Calculated results with some random noise added

{"formula": "cadmium(II) telluride", "case": "vacancy-Ga pair (V_Te–Ga_Cd)", "xc": "approximate DFT-HSE06", "pair binding energy for Ga_Cd⁺ + V_Te²⁺ -> (Ga_Cd-V_Te)³⁺ (positive = bound) [eV]": -0.87}
{"formula": "aluminium arsenide", "case": "Te-O pair (Te_As–O_As)", "xc": "approximate DFT-HSE06", "pair binding energy for O_As⁺ + Te_As⁺ -> (O_As-Te_As)²⁺ (positive = bound) [eV]": -0.2}